Estimates, from a fitted model

For each compound: ML-estimated room-temperature thermal conductivity [W/(m K)]; ML-estimated Debye temperature [K]; ML-estimated bulk modulus [gigapascals]
LiS2 | 2.91 381 34.6
SrReO3 | 5.5 429 176
SnS2O3 (space group Pbca) | 2.90 231 18.4
Na0.96K0.04ScTe2 | 1.67 218 33.8
LiCuF3 | 2.55 419 56
Ca2As2Sn | 1.42 280 51
Er2Mg24Si3Ag2Sn11 | 4.15 292 52
SnAs2Hg | 2.86 202 60